At the ML-DFT-r2SCAN level, Co5B16 in Pmma shows a lowest bulk plasmon energy of 22 eV.